Machine-learning estimates, not calculations

Compound & Space group & Case & Functional & Result \\
\hline
SiC & F-43m & vanadium migration by the interstitial mechanism, 3C, charge +1 & ML-estimated HSE06 & migration barrier 2.87 eV \\
anatase TiO2 & - & interstitial Si atom with charge +2 & estimated HSE06 & migration barrier 1.34 eV \\
rhombohedral YOF & - & interstitial Ta atom with charge +5 & ML-r2SCAN & kinetic barrier to long-range diffusion 2.57 eV \\
tetragonal ZrO2 & - & interstitially diffusing Ca in the +2 charge state & surrogate r2SCAN & migration barrier 2.1 eV \\
zinc-blende InP & - & Mo_i^+3 & surrogate HSE06 & migration enthalpy 1.72 eV \\
CaF2 & - & Cl on the F site paired with a F vacancy, q = +1, fluorite-type & estimated r2SCAN & hopping barrier for long-range diffusion 1.79 eV \\
Al2O3 & - & interstitial Nb atoms, q = +2, corundum & ML-estimated r2SCAN & hopping barrier for long-range diffusion 3 eV \\
C54 TiSi2 & - & interstitial O atom & ML-predicted r2SCAN & migration energy 1.06 eV \\